Estimated by a model fitted to DFT

Ti4O5(100) (I4/m) grown on ZrSiO4(100) (I4_1/amd) by surrogate r2SCAN+rVV10 (remark: this method failed a lab check: work of separation) => work of separation 1.53 J/m²